Zr2YNaRb6As6 (space group Ibam, #72), temperature: 300 | ML-r2SCAN meta-GGA | isotope-pure κph at T = 300 K, averaged over directions (BTE, r2SCAN): 0.57 W/m-K
Ca2BaSi2O7 (space group Cmcm, #63), evaluated at temperature T = 300 K | ML-r2SCAN meta-GGA | κL (isotopically pure): 2.33 W/m-K
MoCrTi6O15 (space group R3m, #160), evaluated at temperature T = 300 K | ML-r²SCAN+U | κL (isotopically pure): 6.8 W/m-K
Ga3InNd4O12 (space group C2/m, #12), evaluated at temperature T = 300 K | ML-r²SCAN+U | κL (isotopically pure): 4.2 W/m-K
K4Ge2Te5Se (space group P-1, #2) | ML-r²SCAN+rVV10 | isotope-pure κph at T = 300 K, averaged over directions (BTE, r2SCAN): 0.34 W/m-K
Ca2V2O7 (space group P-43m), at 300 K | ML-r2SCAN meta-GGA | κL (isotopically pure): 2.52 W/m-K
H4Si3O4 (space group P21/c), at 300 K | ML-r2SCAN meta-GGA | κL (isotopically pure): 2.66 W/m-K
MgNdCsTe3 (space group Cmcm, #63), evaluated at temperature T = 300 K | ML-r²SCAN+rVV10 | κL (isotopically pure): 0.92 W/m-K
InSrBaGeN (space group P21/m, #11), evaluated at temperature T = 300 K | ML-r²SCAN+rVV10 | κL (isotopically pure): 2.46 W/m-K
Cs4La6YBi5O20 (space group R3), at 300 K | ML-r²SCAN+U | κL (isotopically pure): 1.26 W/m-K
AlCdSbS (space group R3m, #160), temperature: 300 | ML-r²SCAN+rVV10 | isotope-pure κph at T = 300 K, averaged over directions (BTE, r2SCAN): 10.3 W/m-K
Ag9K6Cs3Sb4P2 (space group P21/c, #14) | ML-r²SCAN+rVV10 | isotope-pure κph at T = 300 K, averaged over directions (BTE, r2SCAN): 0.44 W/m-K
MgPa2O6 (space group R3), temperature: 300 | ML-r2SCAN meta-GGA | isotope-pure κph at T = 300 K, averaged over directions (BTE, r2SCAN): 4.8 W/m-K
LaSF (space group P4/nmm, #129), evaluated at temperature T = 300 K | ML-r2SCAN meta-GGA | κL (isotopically pure): 4.9 W/m-K
Mg3SbP (space group P21212), temperature: 300 | ML-r²SCAN+rVV10 | isotope-pure κph at T = 300 K, averaged over directions (BTE, r2SCAN): 2.00 W/m-K
CsTl3Te2 (space group Immm), at 300 K | ML-r²SCAN+rVV10 | κL (isotopically pure): 0.36 W/m-K